Estimates for ideal, clean interfaces

Compound	Functional	Remark	Work of separation [J/m²]
Mo₃Si (100) [Pm3̄n] deposited on BaNiO₃ (112̄0) [P6₃/mmc]	ML-estimated r2SCAN+rVV10	this method failed a lab check: work of separation	3.51
BaNbO₃ (100) [Pm3̄m] deposited on LaYO₃ (100) [Pnma]	ML-estimated r2SCAN+rVV10	this method failed a lab check: work of separation	1.39
Sc₂C (0001) [P3̄m1] deposited on ZrC (100) [Fm3̄m]	ML-estimated r2SCAN+rVV10	-	2.59
Pm-3n V3Sn(110) on I4/mcm Mo5Si3(110)	ML-estimated r2SCAN+rVV10	-	5.65
Hf₅Si₃ (0001) [P6₃/mcm] deposited on Ni₃N (0001) [P6₃22]	ML-estimated r2SCAN+rVV10	-	4.74
TmIn₃ (111) [Pm3̄m] deposited on Zr₂N₂S (0001) [P6₃/mmc]	ML-estimated r2SCAN+rVV10	this method failed a lab check: work of separation	1.45
Mg (101̄0) [P6₃/mmc] deposited on W (110) [Im3̄m]	ML-estimated r2SCAN+rVV10	-	2.92
NdCd (100) [Pm3̄m] deposited on Pd (100) [Fm3̄m]	ML-estimated r2SCAN+rVV10	-	4.62
FeSn (101̄0) [P6/mmm] deposited on Cd (0001) [P6₃/mmc]	ML-estimated r2SCAN+rVV10	-	1.34
Nd (0001) [P6₃/mmc] deposited on SrSi₆N₈ (110) [Imm2]	ML-estimated r2SCAN+rVV10	this method failed a lab check: work of separation	2.66
Rb₂PtCl₆ (100) [Fm3̄m] deposited on Ba₂ZrO₄ (001) [I4/mmm]	ML-estimated r2SCAN+rVV10	-	0.24
TaSb₂ (201̄) [C2/m] deposited on Pb (110) [Fm3̄m]	ML-estimated r2SCAN+rVV10	-	1.04